# Output of a DFT surrogate for possibly hypothetical materials

According to ML-r²SCAN, Y2CoCuGe4 (Amm2, #38) has a CIE L* of 75.7. At the ML-r²SCAN level, ZnLaMnRh (P4mm, #99) shows a CIE L* of 78.1. At the ML-r²SCAN level, Hf3ZrCo8 (R3m, #160) shows a CIE L* of 81.8. According to ML-r²SCAN, Ca2Zn15Te2Pd5Au3 (R3m, #160) has a CIE L* of 82.0. At the ML-r²SCAN level, Sc3TlB (Pm-3m, #221) shows a CIE L* of 72.4. At the ML-r²SCAN level, Zr3Pt2 (R-3m, #166) shows a CIE L* of 79.5. According to ML-r²SCAN, TaPdP2 (Pnma, #62) has a CIE L* of 75.2. At the ML-r²SCAN level, Sc3Pt2Sn2 (P21, #4) shows a CIE L* of 76.7. According to ML-r²SCAN, Ba6Y2HfAl10Ga (P-1) has a CIE L* of 77.7. According to ML-r²SCAN, NdZn4Sn12 (Im-3) has a CIE L* of 89.0. According to ML-r²SCAN, CaMg2Zn (P4/nmm) has a CIE L* of 91.8. At the ML-r²SCAN level, PrTa6Ge2Mo2Ru2 (Pmm2, #25) shows a CIE L* of 79.7. At the ML-r²SCAN level, La3Ag2Co (Cmmm, #65) shows a CIE L* of 78.7. At the ML-r²SCAN level, Dy2Co2Al (Immm, #71) shows a CIE L* of 79.0. According to ML-r²SCAN, Li5Nb18VIn10Mo2 (Pccm, #49) has a CIE L* of 79.3. According to ML-r²SCAN, Pd2CuAl (I-4m2, #119) has a CIE L* of 81.7. At the ML-r²SCAN level, Y2La6Al (P-3m1, #164) shows a CIE L* of 84.9. According to ML-r²SCAN, Co4Pt3 (I4/mmm, #139) has a CIE L* of 85.8. According to ML-r²SCAN, YPt2GaAl (I-4m2) has a CIE L* of 81.7. At the ML-r²SCAN level, Al8ZnCo5 (Fm-3m, #225) shows a CIE L* of 76.0. According to ML-r²SCAN, Y3Hf3TiTe2 (P-62m, #189) has a CIE L* of 75.5. At the ML-r²SCAN level, YMg3ScGe3Rh4 (F-43m) shows a CIE L* of 74.1. At the ML-r²SCAN level, ZrMnAlC (P-3m1, #164) shows a CIE L* of 74.6. At the ML-r²SCAN level, Ca2Rh4Ge3 (Cmce, #64) shows a CIE L* of 78.7. According to ML-r2SCAN+rVV10, Ba12Er12Bi3Sb9O8 (I4/mmm, #139) has a CIE L* of 59.6. At the ML-r²SCAN level, Sr6Mg15ZnNi12 (Immm) shows a CIE L* of 82.0. At the ML-r²SCAN level, ZnRuPt10Rh8 (P4/mmm, #123) shows a CIE L* of 90.6. At the ML-r²SCAN level, TiPd6Mg2 (C2/m, #12) shows a CIE L* of 82.5. At the ML-r²SCAN level, CaPaBi2 (R-3m) shows a CIE L* of 70.3. At the ML-r²SCAN level, WCo5Pt2 (I4/mmm, #139) shows a CIE L* of 84.1. At the ML-r²SCAN level, RhMnSn2 (Pmc21, #26) shows a CIE L* of 77.3. According to ML-r²SCAN, Sc4CP2Se (Cm, #8) has a CIE L* of 68.3.